Neither calculated nor measured, every value below is a machine-learned model's estimate of what the named method would find. Some random noise has been added.

As for the Mg_Hf-Ni_Hf associate in hafnium silicate (I4₁/amd), the pair binding energy for neutral pair from neutral constituents (energy released on pairing) with surrogate HSE06 hybrid DFT comes out at 1.20 eV.
The association energy (energy cost of separating the pair) for neutral defects obtained with surrogate HSE06 hybrid DFT for a pair made of N at an interstitial site and Si-site Hf in 4H-CSi (#186) is about 0.5 eV.
For the binding energy of the complex for neutral defects (energy released on pairing) of a nearest-neighbor Niᵢ–Se_O pair in Si₂N₂O (disilicon dinitride oxide) (Cmc2₁), surrogate HSE06 hybrid DFT yields about 0.5 eV.
As for a pair made of aluminum substituting for zinc and a cobalt interstitial defect (Al_{Zn}–Co_{i}) in ZnSe (zinc selenide), the pair binding energy for neutral defects (positive = bound) with surrogate HSE06 hybrid DFT comes out at 0.7 eV.
For reference, the surrogate HSE06 hybrid DFT E_bind (neutral pair from neutral constituents, energy released on pairing) for the Cl(i)–Na(i) center in zinc-blende ZnTe is 2.01 eV.
The binding energy for neutral defects (> 0 is attractive) for a pair made of a Ni atom occupying a Ga lattice site and a vacant Ga site in zinc-blende GaAs (F4̄3m), according to surrogate HSE06 hybrid DFT, is 0.05 eV.
In surrogate HSE06 hybrid DFT, the binding energy (positive if they attract) (between neutral defects) associated with the vacancy–P complex (V_Zn–P_Zn) in cubic ZnS is 4.3 eV.
With the surrogate HSE06 hybrid DFT functional, the binding energy (positive if they attract) (between neutral defects) for a Cu interstitial complexed with a Sc interstitial (Cu_i–Sc_i) in A-La2O3 works out to 0.91 eV.
When an O vacancy defect adjacent to the vanadium interstitial in α-stannous oxide is treated with surrogate HSE06 hybrid DFT, the binding energy (positive if they attract) (between neutral defects) is 0.6 eV.
Property: binding energy (positive if they attract) (between neutral defects); system: the vacancy–Mn complex (V$_\text{B}$–Mn$_\text{i}$) in cubic boron arsenide (F$\bar{4}$3m); surrogate HSE06 hybrid DFT value: 3.7 eV.
The binding energy (positive if they attract) (between neutral defects) that surrogate HSE06 hybrid DFT assigns to the (Bi_Cd + H_Te) complex in zincblende CdTe is about 1.55 eV.
The value we adopt for the surrogate HSE06 hybrid DFT binding energy of the complex (neutral pair from neutral constituents, isolated defects minus complex) of a Fe interstitial complexed with an Au interstitial in monoclinic InGaZnO$_4$ (P2/m, modeled as an ordered alloy) is 1.01 eV.
Surrogate HSE06 hybrid DFT predicts the binding energy Eb for neutral defects (positive if bound) for As on In's site next to interstitial Li in zinc-blende InP (F-43m) to be 0.4 eV.
Next is the Ni(i)-H(O) complex in ceria (CeO2) (Fm-3m), where surrogate HSE06 hybrid DFT puts the complex binding energy (energy cost of separating the pair) for neutral defects at 1.9 eV.
For the Be_La–N_i center in rhombohedral perovskite LaAlO3, the E_bind (positive = bound) for neutral pair from neutral constituents expected from surrogate HSE06 hybrid DFT is about 1.8 eV.
For the binding energy of the S_Se substitutional defect and the As_Mo substitutional defect side by side in monolayer MoSe2 (remark: all defects neutral), surrogate HSE06 hybrid DFT yields about 0.65 eV.
Using surrogate HSE06 hybrid DFT, we find that the Eb (neutral defects, energy released on pairing) for a Re-on-B substitution paired with a Zn-on-B substitution in boron nitride (BN) (F-43m, no. 216) is 1.14 eV.
Our surrogate HSE06 hybrid DFT estimate of the pair binding energy for neutral defects (positive = bound) for a defect pair of a lithium interstitial defect and tantalum substituting for strontium in tetragonal TiSrO₃ (I4/mcm) is 1.5 eV.
